Estimated by a model fitted to DFT

monoclinic hafnium(IV) oxide (P21/c), molybdenum incorporated on the hafnium sublattice adjacent to boron incorporated on the hafnium sublattice
functional: estimated hybrid DFT (HSE06)
remark: shallow levels aren't counted
ε(2+/1+) − Ev: 0.54 eV

4H-carborundum (P63mc), sulfur incorporated on the carbon sublattice adjacent to chlorine incorporated on the carbon sublattice
functional: ML-estimated hybrid DFT (HSE06)
remark: shallow levels aren't counted
ε(5+/4+) − Ev: 1.02 eV